Values estimated by a neural network for known or invented materials (not first-principles results):

ML-r²SCAN run on potassium ruthenium niobium oxide (K2RuNb3O11) in No. 1 finished: static dielectric constant = 58
ML-r²SCAN run on SrSiF6 in No. 225 finished: conduction-band effective mass = 0.6 m_0
ML-r2SCAN, quasi-harmonic to first order run on Zr2Al4C5 in R-3m finished: r2SCAN-calculated average linear thermal expansivity at room temperature = 6 ppm/°C
ML-r²SCAN run on melt-quenched amorphous Al0.57Si0.36Ti0.07O0.912N0.535 (remark: a learned potential made the glass) finished: formation energy E_f = -2.3 eV/atom
ML-r²SCAN run on Ga15PbGe16Sb8P24(010) surface in No. 1 finished: E_surf = 0.8 J/m²
ML-r2SCAN with HSE06 band edges run on TiRe on Si(111), with segregated Hf (remark: this method failed a lab check) finished: n-type Schottky barrier = 0.3 eV
ML-r²SCAN run on NiSiF6(01-12) surface in No. 148 finished: ionisation energy = 9.3 eV
ML-r²SCAN run on lanthanum hafnium nitride (La3Hf4N3) in No. 143 finished: E_form = -1.1 eV/atom